According to ML-r2SCAN meta-GGA, orthorhombic CdZn (Cmcm) has a bulk resistivity at room temperature of 7.9 μΩ cm.

According to ML-r2SCAN meta-GGA, LiYSc2N4 (Pm-3m) has a bulk resistivity at room temperature of 33.2 μΩ cm.

According to ML-r2SCAN meta-GGA, LuH (Pm-3m) has a bulk resistivity at room temperature of 22.4 μΩ cm.

At the ML-PBEsol + SOC level, monoclinic Ca4Si9Ni3Ge3Ir (P2/m) shows a bulk resistivity at room temperature of 34.1 μΩ cm.

According to ML-r2SCAN meta-GGA, LaGdIn (Cmcm) has a bulk resistivity at room temperature of 90 μΩ cm.

According to ML-PBEsol + SOC, tetragonal Nb2PPt5Rh (P4/mmm) has a bulk resistivity at room temperature of 37.2 μΩ cm.

At the ML-PBEsol + SOC level, SrIrBi2 (Cmcm) shows a bulk resistivity at room temperature of 62 μΩ cm.

According to ML-DFT (PBEsol), hexagonal AlSc3N2 (P6_3/mmc) has a bulk resistivity at room temperature of 28.1 μΩ cm.

According to ML-r2SCAN meta-GGA, hexagonal CaAu2Zn3 (P6/mmm) has a bulk resistivity at room temperature of 14.1 μΩ cm.

At the ML-r2SCAN meta-GGA level, rhombohedral W2Be17 (R-3m) shows a bulk resistivity at room temperature of 16.0 μΩ cm.

At the ML-r2SCAN meta-GGA level, NbSb (P63/mmc) shows a bulk resistivity at room temperature of 36.9 μΩ cm.

According to ML-DFT (PBEsol), orthorhombic Sc3Ti3N5 (Pmmm) has a bulk resistivity at room temperature of 30.2 μΩ cm.

According to ML-r2SCAN meta-GGA, cubic InZr3N2 (Im-3) has a bulk resistivity at room temperature of 73 μΩ cm.

According to ML-r2SCAN meta-GGA, BaGa2Sn6Ge6Pt2 (Im-3) has a bulk resistivity at room temperature of 86 μΩ cm.

At the ML-DFT (PBEsol) level, trigonal Fe2Co3Ge (P-3m1) shows a bulk resistivity at room temperature of 7.5 μΩ cm.

At the ML-r2SCAN meta-GGA level, orthorhombic RhTi2P (Cmcm) shows a bulk resistivity at room temperature of 49 μΩ cm.

According to ML-r2SCAN meta-GGA, orthorhombic CsPt9GaGeAs2 (Amm2) has a bulk resistivity at room temperature of 39.7 μΩ cm.

At the ML-DFT (PBEsol) level, LiGa2Rh (R3m) shows a bulk resistivity at room temperature of 16.5 μΩ cm.

According to ML-r2SCAN meta-GGA, tetragonal Ba3Ir2Ga (P4/mmm) has a bulk resistivity at room temperature of 55 μΩ cm.

According to ML-DFT (PBEsol), orthorhombic Ag4InGa (Cmcm) has a bulk resistivity at room temperature of 10.0 μΩ cm.

At the ML-r2SCAN meta-GGA level, Hf2TaW3 (R-3m) shows a bulk resistivity at room temperature of 14.8 μΩ cm.

At the ML-r2SCAN meta-GGA level, hexagonal BaCu2 (P6/mmm) shows a bulk resistivity at room temperature of 14.5 μΩ cm.

According to ML-r2SCAN meta-GGA, Hf2TiIn4As (R-3m) has a bulk resistivity at room temperature of 41.2 μΩ cm.

According to ML-r2SCAN meta-GGA, rhombohedral ScCoTcIr8 (R-3m) has a bulk resistivity at room temperature of 33.6 μΩ cm.